ML-r2SCAN meta-GGA gives the (010) surface of CdZn4O5 (space group Pna21) (from the bulk band edges) an ionization energy of 6.00 eV.
ML-r²SCAN+rVV10 gives the (011) surface of Sn2SeS (space group P21/m) (from the bulk band edges) an ionization energy of 4.77 eV.
ML-r2SCAN meta-GGA predicts that Mn2Co4Ge3O12(0001) (space group No. 149) (from the bulk band edges) has an ionization energy of 4.72 eV.
ML-HSE06 hybrid DFT gives the (011) surface of Ta2ZnF12 (space group P-1) (from the bulk band edges) an ionization energy of 11.95 eV.
ML-HSE06 hybrid DFT gives Sr2ZnTeS5(100) (space group No. 36) (from the bulk band edges) an ionization energy of 4.94 eV.
ML-r²SCAN+U predicts that the (0001) surface of TiPO3 (space group R-3) (from the bulk band edges) has an ionization energy of 4.94 eV.
ML-HSE06 hybrid DFT predicts that the (100) surface of HgMnO(BO3) (space group Pnma) (from the bulk band edges) has an ionization energy of 7.04 eV.
ML-r²SCAN+U gives Mn13(As6O12)2(OH)14(001) (space group No. 2) (from the bulk band edges) an ionization energy of 5.13 eV.
ML-HSE06 hybrid DFT predicts that AuInS2(100) (space group No. 33) (from the bulk band edges) has an ionization energy of 6.34 eV.
ML-r2SCAN meta-GGA predicts that LiBeSb(11-20) (space group No. 186) (from the bulk band edges) has an ionization energy of 3.89 eV.
ML-HSE06 hybrid DFT gives the (11-23) surface of C2H5NO (space group R3c) (from the bulk band edges) an ionization energy of 6.83 eV.
ML-r2SCAN meta-GGA predicts that MgAl4P4Te(11-20) (space group No. 160) (from the bulk band edges) has an ionization energy of 5.27 eV.
ML-r2SCAN meta-GGA gives monoclinic Gd2SiO5(100) (from the bulk band edges) an ionization energy of 6.03 eV.
ML-HSE06 hybrid DFT predicts that GeSeS(100) (space group No. 14) (from the bulk band edges) has an ionization energy of 6.53 eV.
ML-r2SCAN meta-GGA predicts that Cs2NaFe3F12(0001) (space group No. 166) (from the bulk band edges) has an ionization energy of 6.53 eV.
ML-r2SCAN meta-GGA predicts that In2CuO4(111) (space group No. 64) (from the bulk band edges) has an ionization energy of 5.74 eV.
ML-HSE06 hybrid DFT gives BaCoF4(001) (space group No. 88) (from the bulk band edges) an ionization energy of 7.47 eV.
ML-r2SCAN meta-GGA predicts that the (0001) surface of BaSr2MgSi2O8 (space group P-3) (from the bulk band edges) has an ionization energy of 5.76 eV.
ML-r2SCAN meta-GGA predicts that Sc2Si3O9(0001) (space group No. 176) (from the bulk band edges) has an ionization energy of 4.96 eV.
ML-r2SCAN meta-GGA gives BaZn(SiO3)F2(10-11) (space group No. 176) (from the bulk band edges) an ionization energy of 6.61 eV.
ML-HSE06 hybrid DFT predicts that Na3VOSe3(001) (space group No. 36) (from the bulk band edges) has an ionization energy of 5.72 eV.
ML-HSE06 hybrid DFT gives the (100) surface of K2LaNb5O15 (space group P4/mbm) (from the bulk band edges) an ionization energy of 6.75 eV.
ML-r2SCAN meta-GGA predicts that AgGaCr2O8·2H2O(010) (space group No. 2) (from the bulk band edges) has an ionization energy of 6.57 eV.
ML-HSE06 hybrid DFT gives RbNa3Li3AlO8(110) (space group No. 122) (from the bulk band edges) an ionization energy of 4.64 eV.